# A fitted model's guesses for real and hypothetical materials (not first-principles results)

scandium oxide chloride (ScOCl) [Pmmn, No. 59], Se-on-Cl substitution / ML-HSE06 (remark: further charges may be stable) / charge-state transition level (0/-) referenced to the VBM 3.07 eV
Sr24Hf5SnO36 [P-3], F on O's site / ML-DD-RSH-CAM (remark: further charges may be stable) / charge-state transition level (0/-) referenced to the VBM 6.12 eV
ordered AgInSe1.5S0.5 [C2, No. 5], Mg-on-In substitution / ML-HSE06 (remark: further charges may be stable) / charge-state transition level (0/-) referenced to the VBM 0.02 eV
ordered CuIn0.5Al0.5S2 [I-4, No. 82], Zn-on-In substitution / ML-r2SCAN with HSE06 band edges (remark: further charges may be stable) / charge-state transition level (0/-) referenced to the VBM 0.23 eV
Cu4KAsS4 [P21, No. 4], C-on-As substitution / ML-HSE06 (remark: further charges may be stable) / charge-state transition level (0/-) referenced to the VBM 0.52 eV
Ga3In6Zn3LaAs12 [P-1, No. 2], missing As atom / ML-HSE06 (remark: further charges may be stable) / charge-state transition level (0/-) referenced to the VBM 0.61 eV
Ba4Si2O7Br2 [P21/c, No. 14], O-on-Br antisite / ML-HSE06 (remark: further charges may be stable) / charge-state transition level (0/-) referenced to the VBM 1.95 eV
strontium titanium oxide (Sr6TiO8) [Fm-3m, No. 225], Ga-on-Ti substitution / ML-HSE06 (remark: further charges may be stable) / charge-state transition level (0/-) referenced to the VBM 0.82 eV
kesterite ZnAg2SiSe4, Nb-on-Si substitution / ML-r2SCAN with HSE06 band edges (remark: further charges may be stable) / charge-state transition level (0/-) referenced to the VBM 1.84 eV
yttrium gold sulfide (YAu3S3) [P2/c, No. 13], missing S atom / ML-r2SCAN+rVV10 with HSE06 band edges (remark: further charges may be stable) / charge-state transition level (0/-) referenced to the VBM 1.61 eV
ordered Cd0.5Mg0.5GeP2 [I-4, No. 82], Zr-on-Mg substitution / ML-DD-RSH-CAM (remark: further charges may be stable) / charge-state transition level (0/-) referenced to the VBM 2.15 eV
magnesium indium niobium oxide (Mg2InNbO6) [R3, No. 146], missing O atom / ML-DD-RSH-CAM (remark: further charges may be stable) / charge-state transition level (0/-) referenced to the VBM 5.56 eV